This document contains no calculations or measurements, only machine-learned estimates of what each named method would give. Some random noise has been added.

The predicted interfacial work of separation for B-ended TiB2(0001) (aluminium diboride structure) covered first with Cl at a coverage of 0.57 ML and then with Ag(111) (remark: this method has passed no lab check, and failed one on pairs that react), using ML-predicted r2SCAN+rVV10, is 0.5 J/m².
Based on ML-predicted r2SCAN+rVV10, the relaxed work of separation for a layer of AgMg(110) on a substrate of CuAl2-type W2B(101) with C at 1 monolayer coverage sandwiched between them (remark: this method has passed no lab check, and failed one on pairs that react) is estimated at 1.9 J/m².
Note on Al on a host lattice site at the interface that Si(111) forms with TiGe2 (remark: an idealized interface): interface segregation energy (lowest-energy interface site minus semiconductor bulk site) with ML-predicted r2SCAN is about -1.3 eV.
Note on a vacant O site directly beside an interstitial Pt atom in rhombohedral LaAlO3: neutral binding energy (referenced to the two isolated neutral defects, positive if pairing is favoured) with ML-predicted HSE06 is about 5.2 eV.
Turning to hafnon, HfSiO4 containing Cu substituting for Hf and one Mn atom in place of a host Si atom as nearest neighbours (remark: all defects neutral), the ML-predicted HSE06 pair binding energy amounts to 2.17 eV.
The ML-predicted r2SCAN+rVV10 functional places the relaxed work of separation (cost per unit area of detaching the film, with the impurity on the more favourable face) for a film of Cu(111) on orthorhombic perovskite-type LaScO3(100) with H at a coverage of 0.29 ML at the interface (remark: this method failed a lab check: a work of adhesion's change between two substrates) at about 1.1 J/m2.
